Calculated results with some random noise added

Calculations on platinum migration by the interstitial mechanism in YOF (R-3m) (rhombohedral, charge +2) with approximate HSE06 (remark: In r2SCAN the search met a form with two or more host atoms on other elements' sites, 2.5 eV under the path's top; The r2SCAN search in 96 sites also met a path whose top is at only about 2.0 eV) yield a rate-limiting migration barrier (within the (0 0 1) plane) of 2.62 eV. Calculations on Sn atom at an interstitial site, q = +2 in GeO2 (rutile) with approximate HSE06 (remark: r2SCAN's barrier changed by -0.31 eV from the smaller supercell to the larger, so it may not be converged in the cell's size; In r2SCAN, at the highest saddle, a mostly filled level lies 0.25 eV above the host's conduction edge, so with that method's gap the defect may not hold this charge there) yield a rate-limiting migration barrier (within the (0 0 1) plane) of 3.89 eV. With approximate r2SCAN, we obtain for Pd_int, q = +1 in 3C-SiC (unpaired electrons: 1) a migration barrier (in all three dimensions) of 1.94 eV. With approximate r2SCAN, we obtain for Au in interstitial configuration in the +1 charge state in wurtzite GaN a migration energy (within the (0 0 1) plane) of 1.2 eV.